Output of a DFT surrogate for real and hypothetical materials.

When SiS2(100) surface [P2_1/c] is calculated with ML-r2SCAN+rVV10, the valence band maximum below the vacuum level is 6.76 eV. When N6O2F4(011) surface [P2_1/c] is calculated with ML-r2SCAN+rVV10, the valence band maximum below the vacuum level is 8.34 eV. When FeAsO3(0001) surface [R-3] is calculated with ML-r2SCAN meta-GGA, the valence band maximum below the vacuum level is 5.47 eV. When TiP2Se6(010) surface [Fdd2] is calculated with ML-r2SCAN+rVV10, the valence band maximum below the vacuum level is 5.97 eV. We ran ML-r2SCAN meta-GGA on C3H5N3S(110) surface [P2_1/c] and found that its valence band maximum below the vacuum level is 5.82 eV. When SnSiS4(110) surface [I-4] is calculated with ML-r2SCAN+rVV10, the valence band maximum below the vacuum level is 6.35 eV. We ran ML-r2SCAN meta-GGA on Mg(OH)2·H2O(10-10) surface [P31c] and found that its valence band maximum below the vacuum level is 5.91 eV. We ran ML-r2SCAN+rVV10 on TiAs3O6(10-11) surface [R-3] and found that its valence band maximum below the vacuum level is 5.80 eV. When CsYTe2(10-14) surface [R-3m] is calculated with ML-r2SCAN meta-GGA, the valence band maximum below the vacuum level is 4.43 eV. We ran ML-r2SCAN meta-GGA on MgCoCrS4(103) surface [Imma] and found that its valence band maximum below the vacuum level is 5.44 eV. We ran ML-r2SCAN+rVV10 on In2GaAlTe4(010) surface [Pmn2_1] and found that its valence band maximum below the vacuum level is 4.59 eV. When MgAl2Se2Te2(0001) surface [R-3m] is calculated with ML-r2SCAN+rVV10, the valence band maximum below the vacuum level is 5.15 eV. We ran ML-r2SCAN meta-GGA on Ca(BrO3)2(100) surface [Fdd2] and found that its valence band maximum below the vacuum level is 7.56 eV. We ran ML-r2SCAN+rVV10 on AgSc(CO3)2(0001) surface [P6_3/m] and found that its valence band maximum below the vacuum level is 5.82 eV. When CaPdF4(100) surface [I4/mcm] is calculated with ML-r2SCAN meta-GGA, the valence band maximum below the vacuum level is 6.81 eV. When the (10-1) surface of Cs2Er2MgZnTe6 [P-1] is calculated with ML-r2SCAN+rVV10 (remark: 4f levels left out), the valence band maximum below the vacuum level is 4.27 eV. When InWN3(01-12) surface [R3c] is calculated with ML-r2SCAN+rVV10, the valence band maximum below the vacuum level is 5.77 eV. We ran ML-r2SCAN meta-GGA on the (100) surface of BaGe2WO6 [Amm2] and found that its valence band maximum below the vacuum level is 4.83 eV. When the (10-11) surface of SrSn2O6 [R-3m] is calculated with ML-r2SCAN meta-GGA, the valence band maximum below the vacuum level is 6.00 eV. We ran ML-r2SCAN+U on NiGeTeO6(0001) surface [P-31c] and found that its valence band maximum below the vacuum level is 7.19 eV. We ran ML-r2SCAN meta-GGA on Ca4ScGa3O10(110) surface [P2_1/c] and found that its valence band maximum below the vacuum level is 5.22 eV. When AgZnPS4(102) surface [I-4] is calculated with ML-r2SCAN meta-GGA, the valence band maximum below the vacuum level is 6.15 eV. We ran ML-r2SCAN meta-GGA on AlTaWO7(001) surface [P-1] and found that its valence band maximum below the vacuum level is 8.20 eV. We ran ML-r2SCAN meta-GGA on MgSnO2F2(010) surface [Pna2_1] and found that its valence band maximum below the vacuum level is 7.85 eV. We ran ML-r2SCAN meta-GGA on YIn2(BO3)3(01-11) surface [P-3c1] and found that its valence band maximum below the vacuum level is 6.62 eV. When Ca5SrO6(131) surface [C2/m] is calculated with ML-r2SCAN meta-GGA, the valence band maximum below the vacuum level is 4.10 eV. When the (010) surface of CsPbVSe4 [P-1] is calculated with ML-r2SCAN+rVV10, the valence band maximum below the vacuum level is 5.10 eV. We ran ML-r2SCAN+rVV10 on Li2ReBr6(001) surface [C2/m] and found that its valence band maximum below the vacuum level is 6.67 eV. When MgZn3S2O10(120) surface [P2_12_12_1] is calculated with ML-r2SCAN meta-GGA, the valence band maximum below the vacuum level is 7.22 eV. When Pb5Bi2S8(010) surface [Cmcm] is calculated with ML-r2SCAN meta-GGA, the valence band maximum below the vacuum level is 4.88 eV. When BaZr2O5(20-1) surface [C2/m] is calculated with ML-r2SCAN+U, the valence band maximum below the vacuum level is 5.40 eV. We ran ML-r2SCAN meta-GGA on BaCaTi2O6(010) surface [Amm2] and found that its valence band maximum below the vacuum level is 6.07 eV.